A fitted model's guesses for materials that may not exist.

Formula  Space group  Theory  Remark  Result
AlCdNO  Pca21  ML-r²SCAN  -  average lattice thermal conductivity κL at 300 K without isotope scattering (Boltzmann transport equation, r2SCAN) 14.2 W/m-K
(001) Hf2Pt4Sb4Ti surface  I-42m  ML-r²SCAN  -  surface energy σ 1.48 J/m2
largely disordered PbRu gate electrode on a-SiO2  -  ML-r²SCAN  a learned potential made the glass; this method failed a lab check  effective work function 3.90 eV
SrZr0.5Sn0.5O3/PbSnO3 on LaScO3(001)  -  an ML model of a dielectric-dependent hybrid + spin-orbit coupling  this method failed a lab check  VBO (SrZr0.5Sn0.5O3 − PbSnO3) -1.18 eV